| compound | symmetry | case | theory | electron work function [eV] |
|---|---|---|---|---|
| orthorhombic AsMn2Pd5 | No. 55 | (120)-oriented surface | ML-DFT (r2SCAN) | 4.61 |
| monoclinic AlCGeTi2 | No. 11 | (10-2)-oriented surface | ML-DFT (r2SCAN) | 4.12 |
| orthorhombic NbV | No. 65 | (111)-oriented surface | ML-DFT (r2SCAN) | 4.50 |
| orthorhombic Cu2Ge3Mg | No. 71 | (013)-oriented surface | ML-DFT (r2SCAN) | 4.29 |
| Ca6AlGa3Cu2 | P-62m | (11-21) surface | ML-DFT (r2SCAN) | 3.00 |
| V2OsC | P63/mmc | (10-10) surface | ML-DFT (r2SCAN) | 4.70 |
| hexagonal GaSnY | No. 194 | (0001)-oriented surface | ML-DFT (r2SCAN) | 3.12 |
| tetragonal AgTiZn2 | No. 123 | (101)-oriented surface | ML-DFT (r2SCAN) | 4.09 |
| rhombohedral Al3NiZr2 | No. 166 | (01-12)-oriented surface | ML-DFT (r2SCAN) | 3.88 |
| rhombohedral PbSc3Te6 | No. 148 | (10-17)-oriented surface | ML-DFT (r2SCAN) | 5.20 |
| rhombohedral GaPd7PtSm3Sn6 | No. 146 | (14-50)-oriented surface | ML-DFT (r2SCAN) | 4.15 |
| monoclinic O4TiW | No. 12 | (10-1)-oriented surface | ML-DFT (r2SCAN) | 4.60 |